# Estimates from a network trained on simulations for real and hypothetical materials (not simulated directly)

ML-r2SCAN+rVV10 run on KNaSbPSe6 (Pm) finished: mean lattice thermal conductivity with one isotope of each element at 300 K by the Boltzmann equation in r2SCAN = 0.36 W/(m K)
ML-GGA-PBEsol run on Hf3TiO8 (P-43m) finished: electronic permittivity = 5.78
ML-r2SCAN+rVV10 run on ZrIr3(110) (Pm-3m) on top of MgAl2O4(100) (Fd-3m) (remark: this method failed a lab check) finished: work of separation = 2.43 J/m²
ML-r2SCAN+rVV10 run on YLiTe2 (yttrium lithium telluride) (P21/c), calculated at 300 K finished: isotopically pure lattice thermal conductivity = 2.10 W/(m K)
ML-r2SCAN+rVV10 run on PdSi(111) (Pnma) on top of Ba3SnO(100) (Pm-3m), coincidence cell 3 (remark: this method failed a lab check) finished: work of separation = 1.93 J/m²
ML-r2SCAN+D3 run on amorphous Ga27Si5S41Se27 (remark: a learned potential made the glass) finished: predicted gap without tail states = 1.96 eV
ML-r2SCAN+rVV10 with HSE06 band edges run on CoSi(110) (P213) contact on SrTiO3(100) (Pm-3m) (remark: this method failed a lab check) finished: electron barrier = 0.30 eV
ML-r²SCAN run on Hf2GeAsPt2 (I4/mcm) finished: plasma frequency = 3.46 eV
ML-r²SCAN run on Si0.81Mg0.19O1.408N0.268 glass (remark: a learned potential made the glass) finished: predicted gap with tail states = 3.81 eV
ML-r2SCAN+rVV10 with HSE06 band edges run on Ru(10-11) contact to WSSe monolayer (Se side down) (remark: this method failed a lab check) finished: electron barrier = 1.02 eV
ML-r²SCAN run on largely disordered Tl3Zr on amorphous HfSiO4 (remark: a learned potential made the glass; this method failed a lab check) finished: effective work function = 3.96 eV
ML-r2SCAN with HSE06 band edges run on Ta5B6/AlGaN2(000-1) stack (remark: this method failed a lab check) finished: electron barrier = 1.47 eV